Estimates for ideal, clean interfaces

ML-predicted r²SCAN+rVV10 gives an orthorhombic CsPbBr₃(010)/cubic ZnGa₂O₄(100) junction a work of separation of 1.1 J/m².
ML-predicted r²SCAN+rVV10 gives Fm-3m ScSe(100) on P21/m HfTe3(001) a work of separation of 1.2 J/m².
ML-predicted r²SCAN+rVV10 gives C2/m NbAs2(20-1) on Fm-3m Pb(100) a work of separation of 1.3 J/m².
ML-predicted r²SCAN+rVV10 predicts that a cubic LaPd₃(111)/wurtzite-stannite Cu₂MgSiS₄(110) junction (remark: this method failed a lab check: work of separation) has a work of separation of 1.3 J/m².
ML-predicted r²SCAN+rVV10 gives an orthorhombic YGe(001)/cubic ScPd₃(100) junction a work of separation of 2.8 J/m².
ML-predicted r²SCAN+rVV10 predicts that Cmcm ScSi(001) on Pm-3m SrTiO3(100) (remark: this method failed a lab check: work of separation) has a work of separation of 1.6 J/m².
ML-predicted r²SCAN+rVV10 gives a trigonal GaAsO₄(011̄2)/NaCl-type KI(100) junction a work of separation of 0.4 J/m².
ML-predicted r²SCAN+rVV10 predicts that a hexagonal Be(0001)/Cu3Au-type HfIr₃(111) junction has a work of separation of 4.7 J/m².
ML-predicted r²SCAN+rVV10 gives a cubic NbC(100)/tetragonal HfSiS(001) junction a work of separation of 0.7 J/m².
ML-predicted r²SCAN+rVV10 gives a cubic LaSn₃(110)/monoclinic Nb₂Se₃(101̄) junction a work of separation of 1 J/m².
ML-predicted r²SCAN+rVV10 predicts that a tetragonal InGaP₂(001) [zincblende (100)]/rhombohedral CuInO₂(112̄0) junction has a work of separation of 1 J/m².
ML-predicted r²SCAN+rVV10 predicts that a hexagonal Mn₅Ge₃(101̄0)/cubic SrTl(110) junction has a work of separation of 1.7 J/m².
ML-predicted r²SCAN+rVV10 gives a tetragonal Ta₂B(001)/tetragonal BaHfN₂(001) junction (remark: this method failed a lab check: work of separation) a work of separation of 1.3 J/m².
ML-predicted r²SCAN+rVV10 gives P42/mnm IrO2(100) on Pm-3m MgPd(111) a work of separation of 2.6 J/m².
ML-predicted r²SCAN+rVV10 gives a rhombohedral Bi(011̄2)/hexagonal Co(101̄0) junction a work of separation of 2.4 J/m².
ML-predicted r²SCAN+rVV10 predicts that Fm-3m HgPo(100) on I-42m Cu2WS4(001) (remark: this method failed a lab check: work of separation) has a work of separation of 0.3 J/m².
ML-predicted r²SCAN+rVV10 predicts that a tetragonal CoSn₂(100)/trigonal SrMg₂Sb₂(0001) junction (remark: this method failed a lab check: work of separation) has a work of separation of 0.9 J/m².
ML-predicted r²SCAN+rVV10 gives a rhombohedral Sb(011̄5)/tetragonal Sn(101) junction a work of separation of 0.8 J/m².
ML-predicted r²SCAN+rVV10 gives an orthorhombic CrB(010)/B1 LiF(100) junction (remark: this method failed a lab check: work of separation) a work of separation of 1.6 J/m².
ML-predicted r²SCAN+rVV10 gives the CoAl(110)/OsO₂(110) interface (remark: this method has passed no lab check, and failed one on pairs that react) a work of separation of 2.9 J/m².
ML-predicted r²SCAN+rVV10 predicts that a tetragonal PbTiO₃(100)/orthorhombic Ag₅SbS₄(010) junction has a work of separation of 0.6 J/m².
ML-predicted r²SCAN+rVV10 gives a bct In(001)/m-LaVO₄(010) junction (remark: this method failed a lab check: work of separation) a work of separation of 0.4 J/m².
ML-predicted r²SCAN+rVV10 gives the Al(001)/Mo-terminated Mo₂B(001) interface (remark: this method has passed no lab check, and failed one on pairs that react) a work of separation of 4.2 J/m².
ML-predicted r²SCAN+rVV10 gives Amm2 BaTiO3(100) on R-3m NaInSe2(10-14) a work of separation of 1.1 J/m².